# Neural-network predictions for possibly hypothetical materials

ML-r2SCAN run on C4 Fe15 Ge5 (No. 83) finished: K0 = 155 GPa